KNaCu6S4 (P-3m1), Cu antisite on the Na site by ML-r2SCAN+rVV10 with HSE06 band edges (remark: further charges may be stable) => (-/0) CTL above the VBM 1.94 eV
In3AlN4 (Cm), Sn on In's site by ML-HSE (remark: further charges may be stable) => (-/0) CTL above the VBM 1.96 eV
SrAg2O2 (I41/amd), missing Ag atom by ML-HSE (remark: further charges may be stable) => (-/0) CTL above the VBM 0.34 eV
ordered Ga0.5Al0.5N (P3m1), Mg replacing Al by ML-r2SCAN with HSE06 band edges (remark: further charges may be stable) => (-/0) CTL above the VBM 0.62 eV